Surrogate-model predictions

ML-r²SCAN+rVV10 run on WTe₂ (001)/Sn (100) interface finished: work of separation = 0.4 J/m^2
ML-r²SCAN+rVV10 run on Pm-3m TiTc(110) on Im-3m Mo(110) finished: work of separation = 6.38 J/m^2
ML-r²SCAN+rVV10 run on Cu₃Al (100)/SrCO₃ (001) interface (remark: this method failed a lab check: work of separation) finished: work of separation = 0.51 J/m^2
ML-r²SCAN+rVV10 run on SrSnO₃ (010)/Sr₃V₂O₈ (011̄2) interface finished: work of separation = 1.19 J/m^2
ML-r²SCAN+rVV10 run on Hf (0001)/GeSb₂Te₄ (0001) interface (remark: this method failed a lab check: work of separation) finished: work of separation = 1.88 J/m^2
ML-r²SCAN+rVV10 run on AlTi₄N₃ (0001)/Li₂Se (110) interface (remark: this method failed a lab check: work of separation) finished: work of separation = 1.55 J/m^2
ML-r²SCAN+rVV10 run on TiAl (101)/SrCu₂O₂ (100) interface (remark: this method failed a lab check: work of separation) finished: work of separation = 2.05 J/m^2
ML-r²SCAN+rVV10 run on PtGe₂ (110)/MoB (001) interface finished: work of separation = 2.16 J/m^2